The ML-estimated fundamental band gap of B5O9RbSr (room temperature) is 4.0 electron volts.
The ML-estimated Debye temperature Θ_D of I-4 AlCdInTe4 is 190 K at ambient temperature.
The ML-estimated energy gap of Ni3C12H14O16 (P-1) is 4.1 eV.
Room-temperature ML-estimated thermal conductivity of Ba0.8Sr0.2ZrO3: 2.7 W/m·K